Learned estimates of DFT results for possibly hypothetical materials (not calculations)

We ran ML-DFT-r2SCAN on Sc4ZnSb4Ir3 (#189) and found that its DOS at the Fermi level (SOC included) is 0.374 per eV per atom.
When InCoF3 (#2) is calculated with ML-r2SCAN+U+rVV10 shifted to the HSE06 gap, the Δn at 589 nm is 0.65.
When TlEu(SiO3)2 (C2/m) is calculated with ML-r2SCAN shifted to the HSE06 gap, the predicted E_onset − Eg is 0.042 eV.
We ran ML-DFT-HSE06 on Tl2Hf(PO4)2 (#147) and found that its predicted band-gap energy (incl. SOC) is 5.08 eV.